Calculated results with some random noise added

Crystal & Symmetry & System & Method & Result \\
\hline
germanium & - & V_Ge defect with the In_Ge substitutional defect as its nearest neighbour & approximate HSE06 & neutral binding energy 1.5 eV \\
C & Fd-3m & Be_C-H_i complex & approximate HSE06 & energy lowering upon pairing, Be_C(-1) + H_i(+1) → Be_C–H_i(0) 3.82 eV \\